Estimated by a model fitted to DFT

monoclinic HfO2 (space group P21/c), In_Hf-O_i pair / estimated HSE06 / binding energy (positive if they attract) (In_Hf(-1) + O_i(+2) → In_Hf–O_i(+1)) 0.93 eV
low quartz (SiO2), Al at a site normally held by Si in the first coordination shell of Se substituting for O / ML-predicted HSE06 / pair binding energy (Al_Si(+1) + Se_O(+2) → Al_Si–Se_O(+3)) 3.95 eV
HfZrO4 (space group Pc), nearest-neighbor pair of nitrogen substituting for oxygen and lutetium on the hafnium site, an ordered alloy / estimated HSE06 / binding energy of the pair in charge state +2 0.66 eV
zinc-blende SiGe (space group F-43m), Sn on the Si sublattice as a nearest neighbour of the C_Ge substitutional defect, an ordered alloy / ML-HSE06 / defect-pair binding energy for C_Ge(0) + Sn_Si(0) → C_Ge–Sn_Si(0) 0.4 eV
InGaZnO4 (space group P2/m), Ca on In's site next to Sb on Zn's site, an ordered alloy / surrogate HSE06 / binding energy (positive if they attract) (Ca_In(-1) + Sb_Zn(+1) → Ca_In–Sb_Zn(0)) 0.4 eV
bulk 2H-MoS2, Ga in place of one Mo atom paired with Te on the S site / ML-HSE06 / Fermi-level-dependent binding energy at mid-gap 0.31 eV
wurtzite ZnO (space group P63mc), Ag substituting for Zn with substitutional P on the Zn site as its nearest neighbour / ML-HSE06 / binding energy when E_F lies at the conduction band's bottom 0.87 eV
germanium, Sr-on-Ge substitution directly beside Sn on the Ge sublattice / ML-HSE06 / neutral-state association energy 0.27 eV